Estimates from a network trained on simulations (not simulated directly):

According to ML-HSE06+SOC, the In0.5Al0.375Ga0.125As/GaSb interface, pseudomorphic on GaSb(001) (remark: this method failed a lab check) has a CBO (GaSb relative to In0.5Al0.375Ga0.125As) of 0.5 eV.
At the ML-HSE06+SOC level, the In0.5Al0.1875Ga0.3125As/In0.375Al0.625As0.75Sb0.25 interface, pseudomorphic on InP(001) (remark: this method failed a lab check) shows a CBO (In0.375Al0.625As0.75Sb0.25 relative to In0.5Al0.1875Ga0.3125As) of 0.6 eV.
At the ML-HSE06+SOC level, the Al0.6875In0.3125As/Al0.9375Ga0.0625As0.5625P0.4375 interface, pseudomorphic on InP(001) (remark: this method failed a lab check) shows a CBO (Al0.9375Ga0.0625As0.5625P0.4375 relative to In0.3125Al0.6875As) of -0.3 eV.
At the ML-HSE06+SOC level, the Ga0.75In0.25As/Ga0.3125Al0.6875As interface, pseudomorphic on Ge(001) (remark: this method failed a lab check) shows a CBO (Al0.6875Ga0.3125As relative to In0.25Ga0.75As) of 0.5 eV.
At the ML-HSE06+SOC level, the Ga0.25Al0.75P/AlP interface, pseudomorphic on GaP0.9375Sb0.0625(001) (remark: this method failed a lab check) shows a CBO (AlP relative to Al0.75Ga0.25P) of -0.1 eV.
According to ML-HSE06+SOC, Zn0.4375Cd0.5625Se/Hg0.6875Mg0.3125Se0.8125Te0.1875 on InP(001) (remark: this method failed a lab check) has a CBO (Hg0.6875Mg0.3125Se0.8125Te0.1875 relative to Zn0.4375Cd0.5625Se) of -0.7 eV.
According to ML-HSE06+SOC, the Cd0.3125Hg0.6875S/InP0.5As0.5 interface, pseudomorphic on InP(110) (remark: this method failed a lab check) has a CBO (InAs0.5P0.5 relative to Hg0.6875Cd0.3125S) of 0.6 eV.
At the ML-HSE06+SOC level, the Ga0.4375Al0.5625P/Ga0.875Al0.125P interface, pseudomorphic on InP(001) (remark: this method failed a lab check) shows a CBO (Al0.125Ga0.875P relative to Al0.5625Ga0.4375P) of 0.0 eV.
At the ML-HSE06+SOC level, the Ga0.625Al0.375As/Mg0.75Hg0.25Se interface, pseudomorphic on AlP(110) (remark: this method failed a lab check) shows a CBO (Hg0.25Mg0.75Se relative to Al0.375Ga0.625As) of -0.6 eV.
According to ML-HSE06+SOC, the GaSb0.125As0.875/MgSe interface, pseudomorphic on Al0.9375Ga0.0625P(001) (remark: this method failed a lab check) has a CBO (MgSe relative to GaAs0.875Sb0.125) of 0.0 eV.
At the ML-HSE06+SOC level, the CdTe/Hg0.3125Cd0.6875S0.5Te0.5 interface, pseudomorphic on MgTe(110) (remark: this method failed a lab check) shows a CBO (Hg0.3125Cd0.6875S0.5Te0.5 relative to CdTe) of -0.9 eV.
At the ML-HSE06+SOC level, the GaSb0.0625As0.9375/Al0.25In0.75P interface, pseudomorphic on GaSb(001) (remark: this method failed a lab check) shows a CBO (In0.75Al0.25P relative to GaAs0.9375Sb0.0625) of 0.6 eV.
At the ML-HSE06+SOC level, the In0.5Ga0.5As0.9375Sb0.0625/AlAs interface, pseudomorphic on InAs(001) (remark: this method failed a lab check) shows a CBO (AlAs relative to In0.5Ga0.5As0.9375Sb0.0625) of 0.7 eV.
At the ML-HSE06+SOC level, the AlP0.6875As0.3125/In0.375Ga0.625As0.5Sb0.5 interface, pseudomorphic on GaSb(001) (remark: this method failed a lab check) shows a CBO (In0.375Ga0.625As0.5Sb0.5 relative to AlAs0.3125P0.6875) of -0.1 eV.
At the ML-HSE06+SOC level, GaN/Mg0.1875Zn0.8125O on Cd0.1875Zn0.8125O(0001) (remark: this method failed a lab check) shows a CBO (Mg0.1875Zn0.8125O relative to GaN) of 0.0 eV.
At the ML-HSE06+SOC level, the Ga0.8125In0.1875Sb/AlSb0.8125As0.1875 interface, pseudomorphic on GaSb(001) (remark: this method failed a lab check) shows a CBO (AlAs0.1875Sb0.8125 relative to In0.1875Ga0.8125Sb) of 0.4 eV.